Values estimated by a neural network for known or invented materials (not simulated directly)

At the ML-DFT-r2SCAN level, a-Al17.1Ta12Si5.1O65.8 (remark: a learned potential made the glass) shows a predicted electronic band gap taking tail states into account of 3.81 eV.
At the ML-r2SCAN+D3 level, amorphous aluminum-germanium-tellurium-sulfur (8 at.% Al, 22 at.% Ge, 39 at.% Te and 31 at.% S) (remark: a learned potential made the glass) shows a predicted bandgap without tail states of 1.24 eV.
At the ML-r2SCAN+D3 level, amorphous gallium-silicon-selenium-sulfur (9 at.% Ga, 28 at.% Si, 17 at.% Se and 46 at.% S) (remark: a learned potential made the glass) shows a predicted bandgap without tail states of 2.51 eV.
According to ML-DFT-r2SCAN, amorphous Al45As39La16 oxide (remark: a learned potential made the glass) has a predicted electronic band gap taking tail states into account of 3.81 eV.
At the ML-DFT-HSE06 level, a-Ta16.5Si14.1O69.4 (remark: a learned potential made the glass) shows a predicted electronic band gap taking tail states into account of 5.02 eV.
At the ML-DFT-r2SCAN level, amorphous Sc37Si32Ba31 oxynitride with 32% N (remark: a learned potential made the glass) shows a predicted electronic band gap taking tail states into account of 2.77 eV.
According to ML-DFT-HSE06, amorphous antimony-selenium (35 at.% Sb and 65 at.% Se) (remark: a learned potential made the glass) has a predicted bandgap without tail states of 1.54 eV.
At the ML-DFT-HSE06 level, amorphous As61Al39 oxynitride with 39% N (remark: a learned potential made the glass) shows a predicted electronic band gap taking tail states into account of 3.47 eV.
According to ML-r2SCAN+D3, amorphous Sb12As11Se77 (remark: a learned potential made the glass) has a predicted bandgap without tail states of 1.30 eV.
At the ML-DFT-HSE06 level, amorphous germanium-antimony-tellurium-sulfur (43 at.% Ge, 6 at.% Sb, 39 at.% Te and 12 at.% S) (remark: a learned potential made the glass) shows a predicted bandgap without tail states of 1.35 eV.
At the ML-DFT-r2SCAN level, a-Si29.4Sr6.1Al2.7O47.6N14.2 (remark: a learned potential made the glass) shows a predicted electronic band gap taking tail states into account of 3.61 eV.
According to ML-DFT-r2SCAN, a-Ti19.8Ga10.1Y6.1O64 (remark: a learned potential made the glass) has a predicted electronic band gap taking tail states into account of 3.13 eV.
At the ML-DFT-r2SCAN level, amorphous Si62Sr38 oxynitride with 24% N (remark: a learned potential made the glass) shows a predicted electronic band gap taking tail states into account of 3.37 eV.
At the ML-DFT-r2SCAN level, a-Mg22.5Si10.2Al9.8O57.5 (remark: a learned potential made the glass) shows a predicted electronic band gap taking tail states into account of 3.98 eV.
According to ML-r2SCAN+D3, amorphous Ge49Sb9Te42 (remark: a learned potential made the glass) has a predicted bandgap without tail states of 0.98 eV.
At the ML-DFT-HSE06 level, amorphous germanium-silicon-selenium-sulfur (5 at.% Ge, 5 at.% Si, 71 at.% Se and 19 at.% S) (remark: a learned potential made the glass) shows a predicted bandgap without tail states of 2.46 eV.
At the ML-DFT-HSE06 level, a-Ga33.6Mg8.9O54.1N3.5 (remark: a learned potential made the glass) shows a predicted electronic band gap taking tail states into account of 3.79 eV.
According to ML-DFT-HSE06, amorphous germanium-arsenic-sulfur (31 at.% Ge, 21 at.% As and 48 at.% S) (remark: a learned potential made the glass) has a predicted bandgap without tail states of 2.25 eV.
According to ML-DFT-r2SCAN, a-La17.1Si14.1Al5.9O62.8 (remark: a learned potential made the glass) has a predicted electronic band gap taking tail states into account of 4.48 eV.
At the ML-DFT-HSE06 level, a-Ti26.1Si8.2O59.8N5.9 (remark: a learned potential made the glass) shows a predicted electronic band gap taking tail states into account of 3.40 eV.
According to ML-DFT-HSE06, amorphous germanium-silicon-tellurium (13 at.% Ge, 16 at.% Si and 71 at.% Te) (remark: a learned potential made the glass) has a predicted bandgap without tail states of 1.43 eV.
According to ML-DFT-HSE06, amorphous gallium-germanium-arsenic-tellurium-selenium (18 at.% Ga, 23 at.% Ge, 27 at.% As, 25 at.% Te and 7 at.% Se) (remark: a learned potential made the glass) has a predicted bandgap without tail states of 1.58 eV.
According to ML-r2SCAN+D3, amorphous gallium-arsenic-selenium-sulfur (9 at.% Ga, 30 at.% As, 15 at.% Se and 46 at.% S) (remark: a learned potential made the glass) has a predicted bandgap without tail states of 1.76 eV.
According to ML-DFT-HSE06, a-Y13.8Si14.1Al9.3O62.8 (remark: a learned potential made the glass) has a predicted electronic band gap taking tail states into account of 5.63 eV.